Machine-learning estimates, not calculations

ML-HSE06 run on baddeleyite-type HfO2, Cu_i interstitial next to interstitial O finished: charge-conserving binding energy for Cu_i(+2) + O_i(+1) → Cu_i–O_i(+3) = -0.01 eV